# A fitted model's guesses for materials that may not exist (not first-principles results)

crystal; method; remark; result
junction between Pb₀.₅Ca₀.₅HfO₃ and KTaO₃, coherently strained to (001)-oriented Ba₀.₅Sr₀.₅TiO₃; an ML model of a dielectric-dependent hybrid with spin–orbit coupling; this method failed a lab check; valence band offset of Ca₀.₅Pb₀.₅HfO₃ with respect to KTaO₃ 1.22 eV
junction between β-Ga₁.₅In₀.₅O₃ and β-AlGa₀.₅In₀.₅O₃, coherently strained to (001)-oriented β-Al₀.₇₅In₀.₅Ga₀.₇₅O₃; an ML model of a dielectric-dependent hybrid with spin–orbit coupling; this method failed a lab check; conduction band offset of β-AlIn₀.₅Ga₀.₅O₃ with respect to β-In₀.₅Ga₁.₅O₃ 0.43 eV